Rough figures, taken from calculations and perturbed at random

monoclinic HfO2, S in place of one O atom next to a missing O atom
functional: approximate HSE06
remark: S_O–v_O(+6) is lower with its parts further apart; S_O–v_O(+6) has rearranged away from the named sites; S_O–v_O(+6) may not be converged; the host may rearrange around S_O–v_O(+6); a level of S_O–v_O may be missing
association energy for S_O(+4) + v_O(+2) → S_O–v_O(+6): -1.27 eV

w-AlN, Sc on Al's site
functional: approximate HSE06
remark: at or just beyond a band edge in HSE06
ε(0/-1) above the valence band maximum: 5.6 eV

diamond, one H atom in an interstitial position immediately neighbouring a single B atom replacing C
functional: approximate HSE06
Fermi-level-dependent binding energy at the conduction band's bottom: -1.22 eV

4H-SiC, P_Si substitutional defect as a nearest neighbour of Cl substituting for C
functional: approximate HSE06
remark: Cl_C–P_Si(+4) may not be converged
binding energy (positive if they attract) (Cl_C(+3) + P_Si(+1) → Cl_C–P_Si(+4)): -1.97 eV

wurtzite GaN, interstitial Be atom with Ca substituting for Ga as its nearest neighbour
functional: approximate HSE06
binding energy for all-neutral constituents: 4.76 eV

HfZrO4 (Pc), Sr at a Hf site, an ordered alloy
functional: approximate HSE06
remark: the host may rearrange around Sr_Hf(+1)
transition level for +1/0 relative to the VBM: 0.61 eV

monoclinic ZrO2 (P21/c), Ta_Zr-V_O complex
functional: approximate HSE06
binding energy (Fermi level at the conduction band's bottom): 0.85 eV

GaAs, mobile interstitial Ag carrying total charge +1, zinc-blende
functional: approximate r2SCAN
migration energy (in all three dimensions): 0.61 eV

zircon, ZrSiO4, N_O–V_O complex in charge state -1
functional: approximate HSE06
remark: At the highest saddle the closed shell isn't the lowest electronic state
diffusion barrier (in all three dimensions): 4.1 eV

cuprite Cu2O, Mg on Cu's site next to Zn on Cu's site
functional: approximate HSE06
remark: the host may rearrange around Mg_Cu–Zn_Cu(+1); the host may rearrange around Mg_Cu–Zn_Cu(0)
ε(+1/0) referenced to the valence band edge: 1.12 eV

cubic In2O3, Al on In's site next to Mo on In's site
functional: approximate HSE06
binding energy of the pair in charge state +2: -0.1 eV

β-Ga2O3, Be_Ga-N_O complex
functional: approximate HSE06
remark: Be_Ga–N_O(+4) has rearranged away from the named sites; Be_Ga–N_O(+4) may not be converged; the host may rearrange around Be_Ga–N_O(+3); the host may rearrange around Be_Ga–N_O(+4)
position of the +4/+3 level above the VBM: 1.25 eV

α-Al2O3 (R-3c), V_Al defect and one Ca atom in place of a host Al atom side by side
functional: approximate HSE06
remark: Ca_Al–v_Al(+2) can rearrange into a lower defect; the host may rearrange around Ca_Al–v_Al(+2); Ca_Al–v_Al can rearrange into a lower defect; v_Al(+2) can rearrange into a lower defect; the host may rearrange around v_Al(+2); v_Al can rearrange into a lower defect
association energy for Ca_Al(0) + v_Al(+2) → Ca_Al–v_Al(+2): 1.72 eV

SnO (P4/nmm), interstitial Hf diffusion, tetragonal, charge +2
functional: approximate r2SCAN
remark: r2SCAN's barrier changed by +0.37 eV from the smaller supercell to the larger, so it may not be converged in the cell's size; In r2SCAN a form with the displaced host atom further from the guest, or the host further rearranged, lies up to 0.5 eV below the lowest compact form
long-range migration barrier (within the (0 0 1) plane): 1.85 eV

crystalline InGaZnO4, with Ga and Zn ordered in rows, Al_Zn-V_O complex
functional: approximate HSE06
binding energy with the Fermi level at the valence band's top: -1.13 eV

Si2N2O (Cmc21), migration of interstitial Cr, orthorhombic, charge +2, unpaired electrons: 4
functional: approximate HSE06
energy barrier for diffusion (excluding formation) (along [0 0 1]): 0.16 eV